ReCo4Zn4Se7O24 (Cm, No. 8) by ML-r²SCAN+U and HSE06 -> maximum polar LO phonon wavenumber 873 cm-1
ErSb on Si(001), with segregated Ca by ML-r²SCAN with HSE06 band edges (remark: this method failed a lab check; 4f levels left out) -> p-type barrier height 0.79 eV
CrPt3O8 (P63mc, No. 186), at 300 K by ML-r2SCAN meta-GGA -> volumetric specific heat at constant volume 2.60 MJ/(m³ K)
Sc9Ta3Pt3C5 (Pmm2) by ML-r2SCAN meta-GGA -> imaginary permittivity ε″ at 633 nm 15.2
Ba3La2SnO8 (Pbcn) by ML-r²SCAN+rVV10 shifted to the HSE06 gap -> n at 589 nm 1.99
Ti2MgS4 (Fm-3m, No. 225) by ML-r2SCAN meta-GGA -> total solar absorptance of an opaque surface 73.1 %
TaCeSr2O6 (P21/c, No. 14) by ML-r²SCAN+U -> estimated band gap with SOC 1.13 eV
AlN(000-1) covered by Hf5Si3 by ML-r²SCAN with HSE06 band edges (remark: this method failed a lab check) -> p-type barrier height 3.32 eV
PtNiV6Mn8 (P3, No. 143) by ML-r2SCAN meta-GGA -> electron spin polarisation at ε_F 4 %
ZrZnCa2S5 (Cmc21, No. 36) by ML-r²SCAN + spin-orbit coupling -> SOC-induced valence-band spin splitting 0.00 meV
Ta2Hf4CsN9 (P-1, No. 2) by ML-r2SCAN meta-GGA -> V/N 17.4 Å^3/atom
IrMoCa2O6 (P21/c, No. 14) by ML-r²SCAN+U -> estimated smallest direct band-gap energy E_g,dir 0.74 eV
Ru3NbY3O2F19 (C2, No. 5) by ML-r2SCAN meta-GGA -> spacing between the uppermost valence band and the next one of like spin 0.041 eV
IrRuCaC2 (I-4m2, No. 119) by ML-r2SCAN meta-GGA -> reflectance at 550 nm 38.2 %
vanadium(V) oxide (V2O5) (P21/m, No. 11), (20-1) slab, from the bulk band edges by ML-r²SCAN+U -> EA 6.87 eV
CuGaO2 (P42212, No. 94) by ML-r2SCAN meta-GGA -> n 2.19